# Values estimated by a neural network for possibly hypothetical materials

Calculations on the GaAs–Al$_{0.25}$Ga$_{0.75}$As$_{0.8125}$P$_{0.1875}$ heterointerface, strained to In$_{0.375}$Al$_{0.625}$P (001) with ML-HSE06+SOC (remark: this method failed a lab check) yield a hole barrier from the first layer into the second of 0.24 eV.

Calculations on a (11$\bar{2}$0)-oriented surface of Cu$_{2}$Pd$_{9}$Ru in R3m with ML-DFT-r2SCAN yield a surface energy of 1.72 J/m2.